Estimates, from a fitted model

Columns: ML-estimated formation enthalpy [eV per atom]; ML-estimated volume per atom [Å³]; ML-estimated Debye temperature [K]; ML-estimated incompressibility [GPa]
HoZn3Hg2Pt3 | -0.61 17.57 206 124
Fe₂Ba₃SeO₉ | -2.29 13.94 378 112
ruthenium phosphide Ru₃P | -0.32 13.28 336 268
CoNa₂Si₂C₂ | -0.10 14.97 481 73
Gd-Al-Fe compound GdAl₅Fe | -0.39 17.37 454 95
Pt-Zr compound Pt₅Zr | -0.64 15.89 271 245
TlBr₃ (thallium(III) bromide) | -0.58 33.8 104 12.7
lanthanum neodymium rhenium oxide La₉.₃Nd₄.₇ReO₂₄.₅ | -3.55 16.01 366 122